Calculated results with some random noise added

According to approximate HSE06, an arsenic–tin defect pair (As_N–Sn_Ga) in α-gallium mononitride has an E_bind (isolated defects minus complex) for neutral pair from neutral constituents of -0.17 eV.
At the approximate HSE06 level, a hafnium–silicon defect pair (Hf_Zr–Si_Zr) in baddeleyite (zirconium oxide) shows an E_bind (isolated defects minus complex) for Hf_Zr^{×} + Si_Zr′ ⇌ (Hf_Zr–Si_Zr)′ of -0.1 eV.